A fitted model's guesses for real and hypothetical materials (not first-principles results)

Ca₂Zn₅Si₈O₂₂F₂ [C2/m] / ML-r2SCAN / conduction-band Fröhlich electron–phonon coupling constant 2.49
Sr₃CuGeO₆ [C2/c] / ML-r2SCAN / predicted V(dE_g/dV) 0.13 eV
Y₆Be₁₂CoSi₂Sn₇ [C2/m] / ML-r2SCAN / electrical resistivity times electron mean free path (ρ·λ) for transport along the best axis 29.9 ×10⁻¹⁶ Ω m²
Co₂HgSiS₄ [I4̄2m] / ML-r2SCAN / longitudinal wave speed c_L 4.48 km s⁻¹